Surrogate-model predictions

A defect pair of substitutional In on the C site and substitutional vanadium on the C site in 3C-SiC was studied in ML-predicted HSE06 (remark: shallow levels aren't counted), where its trap level Et − Ev (+2/+1) equals 0.75 eV.